Please note that all values here are machine-learned estimates of the indicated method's results, not actual calculations or measurements. Some random noise has been added.

With exchange and correlation described by ML-predicted r2SCAN+rVV10, the relaxed work of separation (cost per unit area of detaching the film, with the impurity on the more favourable face) for Cu(111) on corundum-type In2O3(01-12) with 8.7e14 Cr atoms per square centimetre trapped beneath the film (remark: this method failed a lab check: a work of adhesion's change between two substrates) is about 2.4 J/m².
For an interface holding an amount of Mg equivalent to 1/3 ML between TiAl(101) and rhombohedral trifluoride-type AlF3(01-12) (remark: not checked against measurements), the ML-predicted r2SCAN relaxed separation work (lower of the values for leaving the impurity on the film or on the substrate) is 0.8 J/m².
Property: interfacial work of separation (both surfaces relaxed, impurity retained by the one that binds it more strongly); system: an interface holding 6.2 atoms/nm² of S between CuAu(101) and ZrO2(001) (tetragonal zirconia structure) (remark: not checked against measurements); ML-predicted r2SCAN value: 0.1 J/m².
Modelling RuAl(110) deposited over 1.3e15 atoms/cm² of H on NiGe(011) (MnP structure) (remark: this method has passed no lab check, and failed one on pairs that react) with ML-predicted r2SCAN+rVV10, one finds that the relaxed separation work is 1.58 J/m2.
Modelling Ag(001) on WSi2(001) (molybdenum disilicide structure) with 6.5e14 S atoms per square centimetre where the two meet (remark: this method has passed no lab check, and failed one on pairs that react) with ML-predicted r2SCAN+rVV10, one finds that the film-substrate work of separation (including relaxation, with the impurity remaining on the surface where it is more stable) is 1.0 J/m².
Note on the interface between K(110) and N-ended ε-Fe2N-type Ta2N(0001) containing a sheet density of 8.3e14 B atoms per cm² (remark: this method has passed no lab check, and failed one on pairs that react): relaxed work of separation (cost per unit area of detaching the film, with the impurity on the more favourable face) with ML-predicted r2SCAN+rVV10 is 1.1 J/m².
Entry for the interface between Sn(100) and Ti-ended Ti2GaC(0001) (211 MAX structure) containing a sheet density of 7.2e14 Cl atoms per cm² (remark: not checked against measurements): ML-predicted r2SCAN work of separation after relaxation = 0.1 J/m2.
ML-predicted r2SCAN relaxed separation work for Be(0001) in contact with Mo-ended MoB2(0001) (rhombohedral MoB2 structure) across an interface containing 12.7 B atoms per square nanometre (remark: not checked against measurements): 3.32 J/m².
The ML-predicted r2SCAN value of the relaxed adhesion energy (work per area to split the interface, minimized over which surface keeps the impurity) for an overlayer of Cr(110) on VSi-ended V3Si(001) (A15 structure) with a sheet density of 3.8e14 F atoms per cm² at the buried interface (remark: not checked against measurements) is 2.69 J/m2.
When the TiN(001)/fluorite-type NiSi2(110) interface with N impurities at 6.1e14 cm⁻² (remark: this method has passed no lab check, and failed one on pairs that react) is treated with ML-predicted r2SCAN+rVV10, the relaxed film-substrate work of separation is 2.0 J/m2.
With the ML-predicted r2SCAN functional, the relaxed work of separation for the W(110)/quartz-type SiO2(0001) stack with S at 3/4 monolayer coverage between the layers (remark: not checked against measurements) works out to 0.0 J/m2.
In ML-predicted r2SCAN+rVV10, the relaxed film-substrate work of separation associated with Al(111) on MgF2(110) (rutile structure) with 2.5e14 atoms/cm² of H where the two meet (remark: this method failed a lab check: a work of adhesion's change between two substrates) is 0.4 J/m².
For Cu(111) on MgB2(10-11) (aluminium diboride structure) with Al at 3/4 monolayer coverage trapped beneath the film (remark: this method has passed no lab check, and failed one on pairs that react), we find the ML-predicted r2SCAN+rVV10 impurity-modified work of separation to be about 2.6 J/m2.
Q: What is the ML-predicted r2SCAN+rVV10 relaxed interfacial work of separation for Ba(110) on Zr-ended aluminium diboride-type ZrB2(0001) with P impurities at 1.3e15 cm⁻² trapped beneath the film (remark: this method has passed no lab check, and failed one on pairs that react)? A: 2.04 J/m².
